Estimated by a model fitted to DFT

* Pnma Ni2Si(001) on I-42d SiO2(100): ML-estimated r2SCAN+rVV10 (remark: this method failed a lab check: work of separation) interfacial work of separation 2.37 J/m2
* film of nickel monoboride (111) on magnesium hydride (100): ML-estimated r2SCAN+rVV10 (remark: this method failed a lab check: work of separation) interfacial work of separation 1.57 J/m2
* film of YbHg(111) on Pd3Sn(111): ML-estimated r2SCAN+rVV10 interfacial work of separation 2.27 J/m2
* Pm-3m MgAu(100) on I4/m Ta4N5(001): ML-estimated r2SCAN+rVV10 interfacial work of separation 1.75 J/m2
* film of YbHg(100) on magnesium germanium arsenide (100): ML-estimated r2SCAN+rVV10 (remark: this method failed a lab check: work of separation) interfacial work of separation 2.51 J/m2
* film of diplatinum silicide (112) on NbAu2(10-11): ML-estimated r2SCAN+rVV10 interfacial work of separation 3.14 J/m2
* film of zirconium carbide (100) on lead selenide (100): ML-estimated r2SCAN+rVV10 (remark: this method failed a lab check: work of separation) interfacial work of separation 0.74 J/m2
* P4/mmm NbRu(111) on Fm-3m VH2(111): ML-estimated r2SCAN+rVV10 interfacial work of separation 3.43 J/m2
* Fm-3m ZrB12(111) on Fm-3m HoS(100): ML-estimated r2SCAN+rVV10 interfacial work of separation 2.34 J/m2
* Fm-3m Ni(100) on C2221 Y3TaO7(010): ML-estimated r2SCAN+rVV10 (remark: this method failed a lab check: work of separation) interfacial work of separation 1.25 J/m2
* film of tantalum phosphide (001) on potassium selenide (110): ML-estimated r2SCAN+rVV10 (remark: this method failed a lab check: work of separation) interfacial work of separation 1.19 J/m2
* film of yttrium monoselenide (100) on tetraindium triselenide (010): ML-estimated r2SCAN+rVV10 (remark: this method failed a lab check: work of separation) interfacial work of separation 0.6 J/m2
* film of Pt2Te3(0001) on trigonal lanthanum oxide (0001): ML-estimated r2SCAN+rVV10 (remark: this method failed a lab check: work of separation) interfacial work of separation 0.47 J/m2
* film of TaIr3(100) on nickel nitride (0001): ML-estimated r2SCAN+rVV10 interfacial work of separation 5.52 J/m2
* film of ZrIr3(111) on chromium sulfide bromide (001): ML-estimated r2SCAN+rVV10 (remark: this method failed a lab check: work of separation) interfacial work of separation 0.58 J/m2
* I4/mmm In(101) on I-42d AgAlS2(103): ML-estimated r2SCAN+rVV10 (remark: this method failed a lab check: work of separation) interfacial work of separation 0.7 J/m2